Crystal; Space group; Case; Theory; Remark; Result
silver chromium boride (AgCrB4); I-4m2, tetragonal; -; ML-r²SCAN; -; formation energy per atom -0.03 eV atom⁻¹
Zr2Cr3Si; P63/mmc; (11-20) surface; ML-GGA-PBEsol; -; E_vac − EF 3.90 eV
ML ZrS3 on a NbS2 electrode; -; -; ML-r2SCAN+rVV10; -; unrelaxed separation energy per unit area 0.28 J m⁻²
interface of β-Ga1.75Al0.25O3 with β-Ga2O3 grown on β-Al1.25In0.5Ga0.25O3(010); -; -; an ML model of a dielectric-dependent hybrid with spin–orbit coupling; this method failed a lab check; VBO (β-Al0.25Ga1.75O3 relative to β-Ga2O3) 0.03 eV
two-layer AlI3 slab; -; -; ML-r2SCAN+rVV10; this method failed a lab check; work of separation 0.166 J m⁻²
ZnB2O4 (001); P21/c, monoclinic; from the bulk band edges; ML-r²SCAN; -; ionization energy 7.98 eV
brownmillerite Ba2In2O5; -; Ge atom occupying an In lattice site (GeIn); ML-r2SCAN with HSE06 band edges; further charges may be stable; (+/0) level relative to the valence band maximum 2.14 eV
a-As7Se68Te25; -; -; ML-r2SCAN+rVV10; a learned potential made the glass; formation energy per atom 0.09 eV atom⁻¹
interface of Al0.9375Ga0.0625As0.5625P0.4375 with Ga0.5625Al0.4375As grown on GaAs(110); -; -; ML-HSE06 with spin–orbit coupling; this method failed a lab check; CBO (Al0.4375Ga0.5625As relative to Al0.9375Ga0.0625As0.5625P0.4375) 0.36 eV
Ba in Ti at 750 K; -; -; ML-r²SCAN; -; intergranular segregation free energy -0.59 eV
ML WSSe (Se side down) on a Ta(110) electrode; -; -; ML-r2SCAN+rVV10 with HSE06 band edges; this method failed a lab check; Schottky barrier Φn 0.94 eV
MoS2; P63/mmc; Cl on S's site; ML-HSE; further charges may be stable; (+/0) level relative to the valence band maximum 0.95 eV
SbO; P-3m1; Sb and O on each other's sites, charge: 0; ML-r2SCAN+rVV10; -; formation energy of a close antisite pair 3.13 eV
indium selenide (InSe); P63mc, hexagonal; (10-10) surface plane; ML-r2SCAN+rVV10; -; surface energy per unit area 0.58 J m⁻²
copper zirconium tin sulfide (Cu2ZrSn2S5); C2/m, monoclinic; -; ML-r²SCAN; without LO-TO splitting; top zone-centre optical mode 314 cm-1
CaSc12Au3; P4/mmm; -; ML-r²SCAN; -; plasma frequency ωp 1.71 eV
PdPb2 deposited on Ga2AsSb(110); -; -; ML-r²SCAN; -; interface energy 0.48 J m⁻²
cadmium zinc beryllium sulfide (CdZn2BeS4); I-42m, tetragonal; O atom occupying a S lattice site (OS); an ML model of the study of a defect (r2SCAN+rVV10, against HSE06's band edges, with one trapped carrier's self-interaction removed); further charges may be stable; defect formation energy at mid-gap under the most favorable growth conditions 1.97 eV
ordered Ba0.25Ca0.75Te; Pm-3m, cubic; -; ML-r2SCAN and r2SCAN+rVV10; -; static dielectric constant 12.6
Ti2Mn4Nb2O13; P21; -; ML-HSE; -; predicted Eg 3.01 eV
YF3Al9; C2/m, monoclinic; -; ML-r²SCAN; -; plasma frequency ωp 4.86 eV
La2Ni16Al; R3m; (0001) surface; ML-r²SCAN; -; E_vac − EF 3.47 eV
interface of Ge with Ge0.03125Si0.96875 grown on GaAs(001); -; -; ML-HSE06 with spin–orbit coupling; this method failed a lab check; VBO (Ge relative to Si0.96875Ge0.03125) 0.59 eV
fcc Ag(111) on tetragonal AcOBr(001); -; -; ML-r2SCAN+rVV10 with HSE06 band edges; this method failed a lab check; Schottky barrier Φn 1.54 eV
intermetallic Cu3SnBi3Au9; I422, tetragonal; -; ML-r²SCAN; -; predicted Eg 0.00 eV
SmS; Fm-3m; S migration by the interstitial mechanism, path: the easiest; ML-r2SCAN on a learned potential's paths; -; migration barrier 0.59 eV
K2Ti5N7; R-3m; (0001) surface; ML-GGA-PBEsol; -; surface energy per unit area 0.47 J m⁻²
CdIn2SiAs4; I-4; (100) surface; ML-r2SCAN+rVV10; -; surface energy per unit area 0.87 J m⁻²
a-Ge58As20Ga22; -; -; ML-r2SCAN+D3; a learned potential made the glass; formation energy per atom -0.23 eV atom⁻¹
strontium zirconium thallium chloride (SrZrTlCl7); P21/m, monoclinic; -; ML-r2SCAN+rVV10; -; shear elastic modulus 9.7 GPa
P4/nmm LaCuOSe(101) on Fm-3m Cs2GeF6(111); -; -; ML-r2SCAN+rVV10; this method failed a lab check; work of separation 0.42 J m⁻²
intermetallic ScMg3Au2 (010); Pmc21, orthorhombic; -; ML-r²SCAN; -; r2SCAN-calculated adsorption energy E_ads for OH -2.06 eV